These calculated values have been blurred a little, so none is exact.

When migration of the Ge_Ta–v_Ta pair in bcc Ta is treated with approximate DFT (r2SCAN), the vacancy formation energy (VFE) is about 2.86 eV.
Result for a Ga–N defect pair (Ga_Zn–N_O) in wurtzite ZnO (P6₃mc), approximate PBE0 level, ε(+/0) − E_v: about 0.8 eV.
What does approximate r2SCAN+rVV10 with HSE06 band edges give for the valence band offset (MgGeAs₂ relative to Ba₂PdF₆) of a chalcopyrite MgGeAs₂(001)/orthorhombic Ba₂PdF₆(100) junction? 2.60 eV.
The approximate r2SCAN with HSE06 band edges data give the n-type Schottky barrier height for the LaB₆/diamond(110) interface (remark: this method failed its lab check) as about 4.1 eV.
The entry for PbO/PtSeTe bilayer (remark: this method failed a lab check: barrier for holes) records the approximate r2SCAN+rVV10 with HSE06 band edges valence band offset (PtSeTe relative to PbO) as 0.75 eV.
Density functional theory with approximate r2SCAN+rVV10 puts the work of separation for hexagonal BeO(10-10) grown on orthorhombic RuP₂(101) at about 0.29 J/m2.
[approximate DFT (r2SCAN)] The (0 0 1) in-plane migration barrier for interstitial Au diffusion in wurtzite AlN (q = -1) is about 0.4 eV.
Going by approximate hybrid DFT (HSE06), the energy of the highest-lying transition state in which the impurity atom moves for Si migration by the vacancy mechanism in Ge (Fd-3m, diamond-cubic, on Ge's site, paired with a vacancy of Ge, charge -2, unpaired electrons: 2) (remark: The lowest form has the vacancy as far from the guest as the definition allows, so they may repel, and be kept together only by the definition; At the lowest form or the saddle a carrier is only weakly bound, and spreads over much of the supercell; If the spin changes on the way, to 0 unpaired electrons, the barrier in r2SCAN could be as low as 0.39 eV; If the spin changes on the way, to 0 unpaired electrons, the barrier in HSE06 could be as low as 0.41 eV) should be about 0.47 eV.
